Output of a DFT surrogate for known or invented materials (not first-principles results).

Q: What does ML-r2SCAN meta-GGA give for a (151)-oriented surface of orthorhombic InAg3Hf2 (space group Cmmm, orthorhombic)?
A: The γ_surf is 1.39 J m-2.

Q: What does ML-r2SCAN meta-GGA give for a (0001)-oriented surface of rhombohedral Ru16Sn15In5Ti4 (space group R3m, rhombohedral)?
A: The γ_surf is 0.87 J m-2.

Task: estimate the ML-r2SCAN+rVV10 result for orthorhombic Ga7GeSe8 (space group Pnnm, orthorhombic).
Answer: low-frequency dielectric constant 10.6

Task: estimate the ML-r2SCAN+rVV10 result for scheelite-type hafnium germanate (112)/orthorhombic silver selenate (011) (remark: this method failed a lab check).
Answer: work of separation (WoS) 1.30 J m-2

Task: estimate the ML-r2SCAN+U and HSE06 result for monoclinic BiCa2SbO6 (space group P21/c, monoclinic).
Answer: low-frequency dielectric constant 26.9

Task: estimate the ML-r2SCAN meta-GGA result for a crystalline Zr3Hf gate electrode on a-ZrO2 (remark: a learned potential made the glass).
Answer: work of separation with slabs frozen at the interface geometry 4.42 J m-2

Task: estimate the ML model of the study of a defect (r2SCAN, against HSE06's band edges) result for interstitial H in TaNS (space group R-3m) (remark: further charges may be stable).
Answer: ΔEf of the defect at midgap under optimal growth conditions for its formation 0.32 eV

Q: What does ML-r2SCAN meta-GGA give for tetragonal CuCd3Zn2TeSe5 (space group I-42m, tetragonal)?
A: The predicted bandgap energy is 0.00 eV.

Q: What does ML-r2SCAN+rVV10 with HSE06 band edges give for palladium(111) on top of tellurium dioxide (101)?
A: The Schottky barrier Φn is 1.95 eV.

Task: estimate the ML-r2SCAN+rVV10 with HSE06 band edges result for Ag vacancy in K4CuAgAs2 (space group C2/m) (remark: further charges may be stable).
Answer: charge-state transition level (0/-) referenced to the VBM 0.90 eV

Q: What does ML-r2SCAN meta-GGA give for trigonal Sc7P2N6 (space group P-3m1, trigonal)?
A: The compression modulus is 170 GPa.

Q: What does ML-HSE06 with spin–orbit coupling give for the magnesium sulfide/Al0.25In0.75P heterojunction (substrate: GaP(110)) (remark: this method failed a lab check)?
A: The conduction band lineup (In0.75Al0.25P measured from MgS) is -0.43 eV.